Estimated by a model fitted to DFT

Crystal & Space group & System & Functional & Remark & Result \\
\hline
w-aluminium nitride & - & complex of an Y-for-Al substitution and vanadium in an interstitial position & surrogate HSE06 hybrid DFT & - & binding energy (positive if they attract) (Y_Al(0) + vanadium_i(+1) → Y_Al–vanadium_i(+1)) 0.43 eV \\
wurtzite GaN & P63mc & chlorine atom occupying a nitrogen site paired with substitutional germanium on the gallium sublattice & ML-estimated HSE06 & - & pair binding energy (Cl_N(+2) + Ge_Ga(+1) → Cl_N–Ge_Ga(+3)) -1.36 eV \\
HfO2 & - & diffusing W interstitials, q = +6, monoclinic & surrogate r2SCAN & - & migration barrier 2.44 eV \\
HfZrO4 & Pc & complex of a lutetium atom occupying a zirconium site and silicon at an oxygen site, an ordered alloy & ML-HSE06 & - & binding energy of the complex formed via Lu_Zr(-1) + Si_O(+2) → Lu_Zr–Si_O(+1) 0.65 eV \\
4H-SiC & - & nearest-neighbour configuration of one Pt atom in place of a host Si atom and the Al-on-Si substitution & ML-HSE06 & - & binding energy (attraction positive) for Al_Si(-1) + Pt_Si(0) → Al_Si–Pt_Si(-1) 0.09 eV \\
alpha-Al2O3 & - & Ti at an Al site beside a Te atom occupying an O site & ML-HSE06 & - & binding energy (positive if they attract) (Fermi level at mid-gap) 0.73 eV \\
silicon & - & Te on Si's site next to interstitial Li & estimated HSE06 & - & energy gain upon Te_Si(+1) + Li_i(+1) → Te_Si–Li_i(+2) -0.24 eV \\
β-Ga2O3 & - & nearest-neighbour configuration of a single Sc atom replacing Ga and the O_i defect & ML-HSE06 & - & binding energy (positive if they attract) (Sc_Ga(0) + O_i(0) → Sc_Ga–O_i(0)) 0.37 eV \\
monoclinic ZrO2 & P21/c & Be_Zr-Ge_Zr complex & ML-HSE06 & - & charge-conserving binding energy for Be_Zr(0) + Ge_Zr(0) → Be_Zr–Ge_Zr(0) 0.79 eV \\
bulk hexagonal BN & - & Pt_int with charge +2 & ML-r2SCAN & - & activation energy for migration 0.61 eV \\
tetragonal GeO2 & - & Ca on the Ge sublattice and Sn at a site normally held by Ge on neighbouring sites & ML-estimated HSE06 & shallow levels aren't counted & transition level for -1/-2 relative to the VBM 1.33 eV \\
anatase TiO2 & - & substitutional Sc on the Ti sublattice paired with interstitial Co & estimated HSE06 & - & reaction energy gain for Sc_Ti(0) + Co_i(+3) → Sc_Ti–Co_i(+3) 0.24 eV \\